Estimates for ideal, clean interfaces

crystal & method & remark & work of separation [J/m²] \\
\hline
monoclinic Cu$_{2}$SiS$_{3}$(010) with an AuCu3-type TmIn$_{3}$(110) overlayer & ML-predicted r²SCAN+rVV10 & this method failed a lab check: work of separation & 1.27 \\
Fm-3m Al(110) on P21/c La2SiO5(100) & ML-predicted r²SCAN+rVV10 & this method failed a lab check: work of separation & 0.96 \\